Output of a DFT surrogate (not calculations)

crystal; space group; system; theory; remark; result
Sb2ZnZr; P2_1/c; (110) surface plane; ML-r2SCAN+rVV10; -; vacuum work function 4.56 eV
Al2La4O9; P2_1/c; tin-for-aluminum substitution (Sn(Al)), in the growth that favours it most; ML-r2SCAN with HSE06 band edges; further charges may be stable; E_form (E_F at midgap) 0.51 eV
LuZr on amorphous HfO2; -; -; ML-r²SCAN; a learned potential made the glass; ideal work of separation with unrelaxed surfaces 3.90 J m⁻²
interface of In0.375Al0.0625Ga0.5625As with Ga0.3125Al0.6875Sb on GaAs(001); -; -; ML-HSE06 with spin–orbit coupling; this method failed a lab check; conduction-band edge of Al0.6875Ga0.3125Sb above that of In0.375Al0.0625Ga0.5625As 0.29 eV
Al5As3S3; Cm; arsenic monovacancy (V(As)), in the growth that favours it most; ML-r2SCAN with HSE06 band edges; further charges may be stable; E_form (E_F at midgap) 2.72 eV
Ti3Si; P2/c; -; ML-HSE; -; predicted energy band gap 0.00 eV
SrZnF4(001) deposited on strontium orthotitanate (001); -; -; ML-r2SCAN+rVV10 with HSE06 band edges; -; valence-band edge of SrZnF4 above that of Sr2TiO4 -3.11 eV
crystalline IrNb–a-Al2O3 interface; -; -; ML-r²SCAN; a learned potential made the glass; ideal work of separation with unrelaxed surfaces 3.34 J m⁻²
In4Ga2Cu6Ge3Se19; Pban; -; ML-r2SCAN and r2SCAN+rVV10; -; high-frequency dielectric constant ε_∞ 9.2
Cu2Pd4SnY; R-3m; -; ML-r²SCAN; -; plasma frequency ω_p 5.07 eV
melt-quenched amorphous 69Ta2O5·31B2O3; -; -; ML-r²SCAN; a learned potential made the glass; ε_s 13.9
hafnium(0001)/LiAlSi(110) interface, coincidence cell 2; -; -; ML-r2SCAN+rVV10; this method failed a lab check; interface separation energy 2.66 J m⁻²
single-layer zirconium diselenide/titanium carbide (100) interface; -; -; ML-r2SCAN+rVV10 with HSE06 band edges; this method failed a lab check; n-SBH 0.25 eV
AsCuSe2; P-4m2; V(Cu) migration, ion charge: 1, path: the easiest; ML-HSE06 on a learned potential's paths; -; migration energy barrier 0.73 eV
Co in the Mo matrix (T = 450 K); -; -; ML-r²SCAN; -; grain boundary segregation free energy -1.08 eV
InIr4La8; C2/m; -; ML-r²SCAN; -; plasma frequency ω_p 2.11 eV